Estimates for ideal, clean interfaces

{"formula": "ScAl₃(110) (Pm-3m) deposited on LaB₆(111) (Pm-3m)", "xc": "ML-predicted r²SCAN+rVV10", "work of interfacial separation [J/m2]": 1.71}
{"formula": "P63/mmc Mg(10-10) on Im-3m Nb(111)", "xc": "ML-predicted r²SCAN+rVV10", "work of interfacial separation [J/m2]": 2.52}
{"formula": "ZrGe(001) (Pnma) deposited on Pb(111) (Fm-3m)", "xc": "ML-predicted r²SCAN+rVV10", "work of interfacial separation [J/m2]": 1.42}
{"formula": "K₂SiF₆(111) (Fm-3m) deposited on Ba₃As₂O₈(0001) (R-3m)", "xc": "ML-predicted r²SCAN+rVV10", "work of interfacial separation [J/m2]": 0.65}
{"formula": "R-3m TlBiTe2(0001) on I4/mmm Bi2O2Te(101)", "xc": "ML-predicted r²SCAN+rVV10", "work of interfacial separation [J/m2]": 0.34}
{"formula": "Cu(001) on IrSi(011)", "xc": "ML-predicted r²SCAN+rVV10", "remark": "this method has passed no lab check, and failed one on pairs that react", "work of separation (WoS) [J/m2]": 3.09}
{"formula": "NbRh₃(100) (Pm-3m) deposited on CdCN₂(11-20) (R-3m)", "xc": "ML-predicted r²SCAN+rVV10", "remark": "this method failed a lab check: work of separation", "work of interfacial separation [J/m2]": 2.02}
{"formula": "NbPd₃(101) (I4/mmm) deposited on Y₂Si₂O₇(010) (C2/m)", "xc": "ML-predicted r²SCAN+rVV10", "remark": "this method failed a lab check: work of separation", "work of interfacial separation [J/m2]": 2.2}
{"formula": "I4/mmm In(110) on P4132 Ta3Al2C(100)", "xc": "ML-predicted r²SCAN+rVV10", "work of interfacial separation [J/m2]": 2.54}
{"formula": "VB(010) (Cmcm) deposited on Fe₃C(010) (Pnma)", "xc": "ML-predicted r²SCAN+rVV10", "work of interfacial separation [J/m2]": 5.47}
{"formula": "NbAs(001) (I4₁md) deposited on SnSe(010) (Cmcm)", "xc": "ML-predicted r²SCAN+rVV10", "remark": "this method failed a lab check: work of separation", "work of interfacial separation [J/m2]": 2.82}
{"formula": "LiPd(10-11) (P-6m2) deposited on CoGe(001) (C2/m)", "xc": "ML-predicted r²SCAN+rVV10", "work of interfacial separation [J/m2]": 2.59}
{"formula": "NdCd(110) (Pm-3m) deposited on Cu₂SnS₃(010) (Cc)", "xc": "ML-predicted r²SCAN+rVV10", "remark": "this method failed a lab check: work of separation", "work of interfacial separation [J/m2]": 2.36}
{"formula": "LaRh₂(110) (Fd-3m) deposited on B₆As(10-11) (R-3m)", "xc": "ML-predicted r²SCAN+rVV10", "remark": "this method failed a lab check: work of separation", "work of interfacial separation [J/m2]": 3.73}
{"formula": "RbLaS₂(10-14) (R-3m) deposited on ZnO₂H₂(010) (P2₁2₁2₁)", "xc": "ML-predicted r²SCAN+rVV10", "work of interfacial separation [J/m2]": 1.03}
{"formula": "PrHg(110) (Pm-3m) deposited on BaAg₅(11-21) (P6/mmm)", "xc": "ML-predicted r²SCAN+rVV10", "work of interfacial separation [J/m2]": 1.61}
{"formula": "Y(0001) on Sn-ended Zr2SnC(0001) (211 MAX structure)", "xc": "ML-predicted r²SCAN+rVV10", "remark": "this method has passed no lab check, and failed one on pairs that react", "work of separation (WoS) [J/m2]": 3.03}
{"formula": "Im-3m Ir3Ge7(110) on R-3m PtCoO2(01-12)", "xc": "ML-predicted r²SCAN+rVV10", "work of interfacial separation [J/m2]": 1.9}
{"formula": "YGa₂(11-20) (P6/mmm) deposited on ThCl₄(100) (I4₁/amd)", "xc": "ML-predicted r²SCAN+rVV10", "remark": "this method failed a lab check: work of separation", "work of interfacial separation [J/m2]": 0.45}
{"formula": "InGaAs₂(100) (P-4m2) [zincblende (110)] deposited on Dy₂O₃(110) (Ia-3)", "xc": "ML-predicted r²SCAN+rVV10", "work of interfacial separation [J/m2]": 0.68}
{"formula": "Co₂Al₉(001) (P2₁/c) deposited on MgO(100) (Fm-3m)", "xc": "ML-predicted r²SCAN+rVV10", "remark": "this method failed a lab check: work of separation", "work of interfacial separation [J/m2]": 1.31}
{"formula": "Co(0001) on RuB₂(210)", "xc": "ML-predicted r²SCAN+rVV10", "remark": "this method has passed no lab check, and failed one on pairs that react", "work of separation (WoS) [J/m2]": 3.87}
{"formula": "ZnGa₂O₄(110) (Fd-3m) deposited on CrSBr(001) (Pmmn)", "xc": "ML-predicted r²SCAN+rVV10", "work of interfacial separation [J/m2]": 0.34}
{"formula": "RuSb₂(110) (Pnnm) deposited on La₂O₃(110) (Ia-3)", "xc": "ML-predicted r²SCAN+rVV10", "work of interfacial separation [J/m2]": 0.82}
{"formula": "W₂C(010) (Pbcn) deposited on SnTe(111) (Fm-3m)", "xc": "ML-predicted r²SCAN+rVV10", "remark": "this method failed a lab check: work of separation", "work of interfacial separation [J/m2]": 2.18}
{"formula": "SmRh(100) (Pm-3m) deposited on ZnTe(110) (F-43m)", "xc": "ML-predicted r²SCAN+rVV10", "remark": "this method failed a lab check: work of separation", "work of interfacial separation [J/m2]": 1.93}
{"formula": "SmRh(111) (Pm-3m) deposited on Ni₃Ge(100) (Pm-3m)", "xc": "ML-predicted r²SCAN+rVV10", "work of interfacial separation [J/m2]": 3.78}
{"formula": "BaMoO₃(100) (Pm-3m) deposited on Ta₂Ni(101) (I4/mcm)", "xc": "ML-predicted r²SCAN+rVV10", "work of interfacial separation [J/m2]": 3.33}
{"formula": "KNdTe₂(10-14) (R-3m) deposited on ZnS(110) (F-43m)", "xc": "ML-predicted r²SCAN+rVV10", "work of interfacial separation [J/m2]": 0.36}
{"formula": "Cu(001) on TaN-terminated Ta₂N(10−11)", "xc": "ML-predicted r²SCAN+rVV10", "remark": "this method has passed no lab check, and failed one on pairs that react", "work of separation (WoS) [J/m2]": 2.67}
{"formula": "Ca(111) (Fm-3m) deposited on ZrRu(110) (Pm-3m)", "xc": "ML-predicted r²SCAN+rVV10", "work of interfacial separation [J/m2]": 2.2}
{"formula": "I-42m Ag2ZnSnS4(001) on Pm-3m KMgF3(100)", "xc": "ML-predicted r²SCAN+rVV10", "work of interfacial separation [J/m2]": 0.47}